The following values are all machine-learning estimates of the named functional's results, rather than calculations or measurements. Some random noise has been added.

Evaluating the association energy (neutral defects, positive if bound) for Cd on B's site next to H on N's site in BN (F-43m) with estimated HSE gives 4.3 eV.
The value we adopt for the estimated HSE binding energy (positive if they attract) (between neutral defects) of an interstitial chlorine atom complexed with substitutional beryllium on the silicon site in zircon-type HfSiO$_{4}$ is 3.7 eV.
We report the estimated HSE E$_{bind}$ (neutral pair from neutral constituents, energy cost of separating the pair) for a pair made of a sulfur-for-oxygen substitution and a copper vacancy in Cu$_2$O (Pn-3m, No. 224) as 0.48 eV.
If estimated HSE is used for C on Ga's site next to interstitial Ni in wurtzite GaN (P63mc), the resulting complex binding energy (positive = bound) for neutral pair from neutral constituents is 3.8 eV.
Estimated HSE pairing energy (neutral defects, positive means attraction) for a Si vacancy defect neighboring an O self-interstitial in zircon (ZrSiO₄): 4.65 eV.
Estimated HSE predicts the binding energy Eb (neutral pair from neutral constituents, energy released on pairing) for the Agᵢ-Cr(Al) complex in B3 AlAs to be 0.5 eV.
Applied to a Ti_i-F_i pair in cuprite copper(I) oxide, estimated HSE gives the pair binding energy (> 0 is attractive) for neutral defects as 2.2 eV.
The estimated HSE data give the binding energy of the complex (isolated defects minus complex) for neutral defects for an As-on-O substitution complexed with interstitial N in dicopper oxide (Cu$_2$O) (Pn-3m, cubic) as 1.6 eV.
The pair binding energy (positive if bound) for neutral pair from neutral constituents that estimated HSE assigns to the v_{Ce}–Ti_{Ce} complex in fluorite CeO₂ is about 2.1 eV.
Going by estimated HSE, the pair binding energy (> 0 is attractive) for neutral pair from neutral constituents for a vacancy of Hf next to Sb on Hf's site in HfZrO4 (Pc, an ordered alloy) should be about 3.69 eV.
